Predictions of a model fitted to DFT (not calculations):

[ML-r2SCAN] (110)-oriented V4Mo3Ru surface (space group P4/mmm, tetragonal): work function Φ = 4.63 eV
[ML-r2SCAN+rVV10] (100)-oriented Sm2PbTe surface (space group I41/amd, tetragonal): work function Φ = 3.76 eV
[ML-r2SCAN] TaCr2Pt (space group P4/nmm), (100) surface: work function Φ = 4.18 eV
[ML-r2SCAN] (110)-oriented PuPtAl surface (space group Cmcm, orthorhombic): work function Φ = 3.03 eV
[ML-r2SCAN] (103)-oriented Cu5Zn2Ga surface (space group I4/mmm, tetragonal): work function Φ = 4.58 eV
[ML-r2SCAN+rVV10] (110)-oriented CaAlSn surface (space group Pnma, orthorhombic): work function Φ = 3.62 eV
[ML-r2SCAN] (010)-oriented Pd8Cu2S surface (space group Immm, orthorhombic): work function Φ = 5.03 eV
[ML-r2SCAN+rVV10] AuGeTe (space group P213), (210) surface: work function Φ = 4.79 eV
[ML-r2SCAN+rVV10] (001)-oriented NdOsSi surface (space group P4/nmm, tetragonal): work function Φ = 2.52 eV
[ML-r2SCAN] (101)-oriented Pd8Zr2Te surface (space group P4/mmm, tetragonal): work function Φ = 4.37 eV
[ML-r2SCAN] (203)-oriented ordered Mg0.5Zn0.5In surface (space group P4/mmm, tetragonal): work function Φ = 3.93 eV
[ML-r2SCAN+rVV10] (0001)-oriented Ti3Hg4N2 surface (space group P-3m1, trigonal): work function Φ = 4.62 eV